## Sr3CaIn2O7 (Cc, no. 9), evaluated at temperature T = 300 K
ML-DFT-r2SCAN results
lattice thermal conductivity κ_pure of isotopically pure material: 2.63 W/m·K

## NdYO2(O2) (Cm, no. 8)
ML-DFT-r2SCAN results
lattice contribution to the thermal conductivity at 300 K (directional average, single isotope per element, r2SCAN + BTE): 11.2 W/m·K

## Ca3MoO6 (P2_1/c, no. 14), evaluated at temperature T = 300 K
ML-DFT-r2SCAN results
lattice thermal conductivity κ_pure of isotopically pure material: 2.32 W/m·K

## MgCd7Te8 (F-43m), at 300 K
ML-r²SCAN+rVV10 results
lattice thermal conductivity κ_pure of isotopically pure material: 4.1 W/m·K

## YGa2CON (P4mm, no. 99)
ML-DFT-r2SCAN results
lattice contribution to the thermal conductivity at 300 K (directional average, single isotope per element, r2SCAN + BTE): 16.8 W/m·K

## orthorhombic inverse perovskite Ca3GeO (Pnma, no. 62)
ML-r²SCAN+rVV10 results
lattice contribution to the thermal conductivity at 300 K (directional average, single isotope per element, r2SCAN + BTE): 3.23 W/m·K

## CuAg3B4S8 (Pmc2_1, no. 26), temperature: 300
ML-r²SCAN+rVV10 results
lattice contribution to the thermal conductivity at 300 K (directional average, single isotope per element, r2SCAN + BTE): 1.04 W/m·K

## Zn6ZrO8 (Fm-3m, no. 225), evaluated at temperature T = 300 K
ML-DFT-r2SCAN results
lattice thermal conductivity κ_pure of isotopically pure material: 3.00 W/m·K

## CdF2 (P4_2/mnm, no. 136)
ML-DFT-r2SCAN results
lattice contribution to the thermal conductivity at 300 K (directional average, single isotope per element, r2SCAN + BTE): 4.3 W/m·K

## Tm6TeS12 (R-3)
ML-DFT-r2SCAN results
lattice contribution to the thermal conductivity at 300 K (directional average, single isotope per element, r2SCAN + BTE): 2.19 W/m·K

## Li2BaCO4 (Pmn2_1, no. 31)
ML-DFT-r2SCAN results
lattice contribution to the thermal conductivity at 300 K (directional average, single isotope per element, r2SCAN + BTE): 1.97 W/m·K

## Mg2SBr2 (R-3m, no. 166), evaluated at temperature T = 300 K
ML-r²SCAN+rVV10 results
lattice thermal conductivity κ_pure of isotopically pure material: 4.8 W/m·K

## Ra2YBiO6 (R-3, no. 148), evaluated at temperature T = 300 K
ML-DFT-r2SCAN results
lattice thermal conductivity κ_pure of isotopically pure material: 1.75 W/m·K

## MgZn3Bi8Pt4O24 (P2_1/c, no. 14), evaluated at temperature T = 300 K
ML-DFT-r2SCAN results
lattice thermal conductivity κ_pure of isotopically pure material: 2.20 W/m·K

## Sr4BiNTe (I4mm), at 300 K
ML-r²SCAN+rVV10 results
lattice thermal conductivity κ_pure of isotopically pure material: 1.88 W/m·K

## Ho8SnGe7O28 (P-1, no. 2), evaluated at temperature T = 300 K
ML-DFT-r2SCAN results
lattice thermal conductivity κ_pure of isotopically pure material: 3.4 W/m·K

## SrMg2Ge4Te9 (Pnma, no. 62), evaluated at temperature T = 300 K
ML-r²SCAN+rVV10 results
lattice thermal conductivity κ_pure of isotopically pure material: 0.55 W/m·K

## Li2YCuP2 (P3m1, no. 156), temperature: 300
ML-DFT-r2SCAN results
lattice contribution to the thermal conductivity at 300 K (directional average, single isotope per element, r2SCAN + BTE): 4.2 W/m·K

## InCr2TaO6 (R3, no. 146), evaluated at temperature T = 300 K
ML-r²SCAN+U results
lattice thermal conductivity κ_pure of isotopically pure material: 7.7 W/m·K

## Li2O (I4_1/amd, no. 141)
ML-DFT-r2SCAN results
lattice contribution to the thermal conductivity at 300 K (directional average, single isotope per element, r2SCAN + BTE): 17.5 W/m·K

## RaYF5 (P-1, no. 2)
ML-DFT-r2SCAN results
lattice contribution to the thermal conductivity at 300 K (directional average, single isotope per element, r2SCAN + BTE): 1.50 W/m·K

## Pb15TiO17 (Pmm2, no. 25), evaluated at temperature T = 300 K
ML-DFT-r2SCAN results
lattice thermal conductivity κ_pure of isotopically pure material: 2.62 W/m·K

## Ca2Mn(PO4)2 (P4_2/nmc, no. 137), evaluated at temperature T = 300 K
ML-r²SCAN+U results
lattice thermal conductivity κ_pure of isotopically pure material: 1.63 W/m·K

## Rb3CuS2 (P-4m2, no. 115), evaluated at temperature T = 300 K
ML-r²SCAN+rVV10 results
lattice thermal conductivity κ_pure of isotopically pure material: 1.16 W/m·K

## Mg3BiB5O12 (Pmc2_1, no. 26), evaluated at temperature T = 300 K
ML-DFT-r2SCAN results
lattice thermal conductivity κ_pure of isotopically pure material: 5.0 W/m·K

## Cu3(AsO4)2 (P2_1/c, no. 14), evaluated at temperature T = 300 K
ML-DFT-r2SCAN results
lattice thermal conductivity κ_pure of isotopically pure material: 5.7 W/m·K

## Ga2S3 (Cc)
ML-DFT-r2SCAN results
lattice contribution to the thermal conductivity at 300 K (directional average, single isotope per element, r2SCAN + BTE): 8.4 W/m·K

## MgIrNbO6 (P4_2nm, no. 102), evaluated at temperature T = 300 K
ML-DFT-r2SCAN results
lattice thermal conductivity κ_pure of isotopically pure material: 8.0 W/m·K

## FrSnSb (P3m1), temperature: 300
ML-DFT-r2SCAN results
lattice contribution to the thermal conductivity at 300 K (directional average, single isotope per element, r2SCAN + BTE): 1.48 W/m·K

## TiSn3O8 (R-3m), temperature: 300
ML-DFT-r2SCAN results
lattice contribution to the thermal conductivity at 300 K (directional average, single isotope per element, r2SCAN + BTE): 22.1 W/m·K

## CuHgF4 (C2/c, no. 15), evaluated at temperature T = 300 K
ML-DFT-r2SCAN results
lattice thermal conductivity κ_pure of isotopically pure material: 1.92 W/m·K

## SrAl2Se4 (Cccm)
ML-DFT-r2SCAN results
lattice contribution to the thermal conductivity at 300 K (directional average, single isotope per element, r2SCAN + BTE): 2.72 W/m·K